{"compound": "monoclinic Li₄Cd(PO₄)₂", "space_group": "P2₁/c, no. 14", "method": "ML-DFT (r2SCAN)", "transverse acoustic velocity [km s⁻¹]": 3.3}
{"compound": "LiIn(CN2)2", "space_group": "Pbcn", "method": "ML-DFT (r2SCAN)", "vibrational free energy at 50 K [meV/atom]": 104}